Approximate values from a learned model for real and hypothetical materials

With ML-r²SCAN+rVV10 with HSE06 band edges, we obtain for Rh(111) on LaScO3(100) (orthorhombic perovskite structure) an electron injection barrier of 2.76 eV.
Calculations on Al(111) on Sr-terminated orthorhombic perovskite-type SrZrO3(101) with ML-r²SCAN+rVV10 with HSE06 band edges yield an electron injection barrier of 0.88 eV.
With ML-r²SCAN+rVV10 with HSE06 band edges, we obtain for Sn(100) on C(001) (diamond structure) an electron injection barrier of 4.43 eV.
With ML-r²SCAN+rVV10 with HSE06 band edges, we obtain for Pb(111) on orthorhombic perovskite-type CaTiO3(001) an electron injection barrier of 0.29 eV.
Calculations on In(101) on LiAlO2(100) (γ-LiAlO2 structure) with ML-r²SCAN+rVV10 with HSE06 band edges yield an electron injection barrier of 2.12 eV.
Calculations on Ni(001) on delafossite-type CuAlO2(01−12) with ML-r²SCAN+rVV10 with HSE06 band edges yield an electron injection barrier of 1.86 eV.
With ML-r²SCAN+rVV10 with HSE06 band edges, we obtain for Ga(010) on LaScO3(010) (orthorhombic perovskite structure) an electron injection barrier of 2.60 eV.
With ML-r²SCAN+rVV10 with HSE06 band edges, we obtain for Ag(111) on SiC(10−10) (4H type) an electron injection barrier of 1.76 eV.
With ML-r²SCAN+rVV10 with HSE06 band edges, we obtain for V(110) on wolframite-type InTaO4(010) an electron injection barrier of 1.08 eV.
Calculations on Co(0001) on MgSiN2(100) (β-NaFeO2 structure) with ML-r²SCAN+rVV10 with HSE06 band edges yield an electron injection barrier of 3.14 eV.
With ML-r²SCAN+rVV10 with HSE06 band edges, we obtain for Ag(001) on wurtzite-type AlN(11−20) an electron injection barrier of 2.97 eV.
With ML-r²SCAN+rVV10 with HSE06 band edges, we obtain for Ni(111) on Si-terminated X1 oxyorthosilicate-type La2SiO5(010) an electron injection barrier of 2.36 eV.
With ML-r²SCAN+rVV10 with HSE06 band edges, we obtain for K(110) on zircon-type HfSiO4(100) an electron injection barrier of 1.52 eV.
Calculations on AgMg(110) on β-YF3-type YF3(001) with ML-r²SCAN+rVV10 with HSE06 band edges yield an electron injection barrier of 3.01 eV.
With ML-r²SCAN+rVV10 with HSE06 band edges, we obtain for RuAl(110) on fluorite-type CaF2(110) an electron injection barrier of 3.91 eV.
Calculations on Cu(111) on scheelite-type PbWO4(001) with ML-r²SCAN+rVV10 with HSE06 band edges yield an electron injection barrier of 1.38 eV.